Estimates for ideal, clean interfaces

1. La(111) on a spinel-type MgGa₂O₄(001) substrate: ML-predicted r²SCAN+rVV10 (remark: this method failed a lab check: a work of adhesion's change between two substrates) work of separation 1.31 J/m²
2. fcc Al(100) grown on orthorhombic PtGe(011): ML-predicted r²SCAN+rVV10 work of separation 2.19 J/m²